Estimated by a model fitted to DFT

compound, space group, system, method, remark, result
InGaZnO4, P2/m, "interstitial Cr next to interstitial H, an ordered alloy", surrogate HSE06 hybrid DFT, -, pairing energy (positive means attraction) for (Crᵢ–Hᵢ)²⁺ formed from Crᵢ⁺ + Hᵢ⁺ -0.1 eV
HfZrO₄ (hafnium zirconium oxide), Pc, "Be_Zr–Hfᵢ pair, ordered alloy phase", ML-estimated HSE06 hybrid DFT, -, pairing energy (positive means attraction) for (Be_Zr–Hfᵢ)²⁻ formed from Be_Zr²⁻ + Hfᵢ⁰ 1.36 eV
3C-SiC, -, "In–vacancy pair moving on the C sublattice, q=0", ML-estimated r2SCAN meta-GGA, -, migration barrier 5.79 eV
ZnO (zinc oxide), -, Re_Zn–Feᵢ pair, estimated HSE06 hybrid DFT, -, pairing energy (positive means attraction) for (Re_Zn–Feᵢ)⁺ formed from Re_Zn⁺ + Feᵢ⁰ 0.34 eV
Si, -, Ag_Si–Bi_Si pair, ML-predicted HSE06 hybrid DFT, -, pairing energy (positive means attraction) for (Ag_Si–Bi_Si)⁺ formed from Ag_Si⁰ + Bi_Si⁺ 0.38 eV
alpha-quartz SiO₂, -, C_Si–Nᵢ pair, ML-estimated HSE06 hybrid DFT, -, pairing energy (positive means attraction) for (C_Si–Nᵢ)⁺ formed from C_Si⁰ + Nᵢ⁺ 1.87 eV
MgO, Fm-3m, N on O's site next to interstitial Ni, estimated HSE06 hybrid DFT, -, pairing energy (positive means attraction) for neutral defects 2.86 eV
cubic BN, -, Al_B–W_B pair, surrogate HSE06 hybrid DFT, shallow levels aren't counted, (0/-) CTL above the VBM 4.92 eV
sapphire (Al₂O₃), -, C_O–Fe_Al pair, ML-estimated HSE06 hybrid DFT, -, pairing energy (positive means attraction) for (C_O–Fe_Al)⁶⁺ formed from C_O⁶⁺ + Fe_Al⁰ 0.63 eV
tetragonal GeO₂, -, Al_Ge–Coᵢ pair, surrogate HSE06 hybrid DFT, shallow levels aren't counted, (+/0) CTL above the VBM 2.87 eV
ZnSe, F-43m, "Ba migration by the interstitial mechanism, zinc-blende, charge +2", ML-estimated HSE06 hybrid DFT, -, migration barrier 1.16 eV
GaN (gallium nitride), -, Na_Ga–V_Ga pair, ML-HSE06 hybrid DFT, shallow levels aren't counted, (-/2-) CTL below the CBM 1.09 eV
rhombohedral LaAlO₃, -, Be_Al–Br_O pair, estimated HSE06 hybrid DFT, -, pairing energy (positive means attraction) for (Be_Al–Br_O)⁴⁺ formed from Be_Al⁺ + Br_O³⁺ 1.56 eV
wurtzite BeO, P6₃mc, Ga_O–Naᵢ pair, estimated HSE06 hybrid DFT, shallow levels aren't counted, (6+/4+) CTL above the VBM 0.43 eV
AlN (aluminum nitride), -, Ag_Al–Sn_Al pair, estimated HSE06 hybrid DFT, -, pairing energy (positive means attraction) for (Ag_Al–Sn_Al)³⁻ formed from Ag_Al²⁻ + Sn_Al⁻ -0.49 eV
β-Ga₂O₃, -, "Na–vacancy pair moving on the Ga sublattice, q=-5", ML-predicted HSE06 hybrid DFT, -, migration barrier 2.02 eV